Machine-learning estimates, not calculations

Task: estimate the surrogate HSE06 result for the 1NN complex of the Fe interstitial with interstitial N in bixbyite Y2O3 (remark: shallow levels aren't counted).
Answer: ε(+4/+3) above the valence band maximum 0.86 eV

Task: estimate the ML-estimated HSE06 result for substitutional W on the In site with one Cl atom in place of a host O atom as its nearest neighbour in bixbyite In2O3 (space group Ia-3).
Answer: pair binding energy (Cl_O(+1) + W_In(+3) → Cl_O–W_In(+4)) -1.33 eV